Values estimated by a neural network for real and hypothetical materials (not calculations):

glassy TaAlLaSiO$_{x}$ (Ta:Al:La:Si = 52:28:16:4) by ML-r²SCAN (remark: a learned potential made the glass) -> predicted gap with tail states 3.88 eV
glassy Ge–Te (48 at.% Ge and 52 at.% Te) by ML-HSE (remark: a learned potential made the glass) -> predicted gap without tail states 1.22 eV
amorphous Mg67Te33 oxynitride with 11% N by ML-HSE (remark: a learned potential made the glass) -> predicted gap with tail states 3.55 eV
glassy AlTaSiO$_{x}$ (Al:Ta:Si = 46:38:16) by ML-r²SCAN (remark: a learned potential made the glass) -> predicted gap with tail states 3.79 eV
glassy Si-Sr-O-N (cation ratio Si:Sr = 83:17, N/(N+O) = 0.39) by ML-r²SCAN (remark: a learned potential made the glass) -> predicted gap with tail states 3.37 eV
glassy Ge–Se–S (17 at.% Ge, 72 at.% Se and 11 at.% S) by ML-HSE (remark: a learned potential made the glass) -> predicted gap without tail states 2.43 eV
glassy SiAlYO$_{x}$ (Si:Al:Y = 48:41:11) by ML-HSE (remark: a learned potential made the glass) -> predicted gap with tail states 5.71 eV
amorphous Al47Si46Mg7 oxide by ML-r²SCAN (remark: a learned potential made the glass) -> predicted gap with tail states 4.44 eV